Output of a DFT surrogate for known or invented materials (not calculations)

When the (11-26) B6 Co6 Fe6 Y1 surface (R-3m) is calculated with ML-DFT-r2SCAN, the surface formation energy is 2.57 J/m2. When the (11-1) surface of La10Sn2O3Cl5 (C2/m) is calculated with ML-r2SCAN+rVV10, the surface formation energy is 0.76 J/m2. We ran ML-r2SCAN+rVV10 on O1 S1 W1 (R-3m) and found that its bulk modulus B is 79 GPa. When the (010) surface of LiSc3O8 (Immm) is calculated with ML-r2SCAN+rVV10, the ionization energy is 5.94 eV. When K2 Mg1 S6 Sn2 (Fdd2) is calculated with ML-DFT-HSE06, the estimated bandgap energy is 3.39 eV. We ran ML-r2SCAN+rVV10 on amorphous In0.77Ga0.11Ge0.08Zn0.04O1.52 (remark: a learned potential made the glass) and found that its Young's modulus is 106 GPa. We ran ML-r2SCAN+U on O24 Se6 V3 Zn2 (R3m) and found that its heat of formation is -1.34 eV/atom. We ran ML-r2SCAN+D3 on amorphous Si0.33As0.17Te0.5 (remark: a learned potential made the glass) and found that its estimated Eg (without band tails) is 1.31 eV.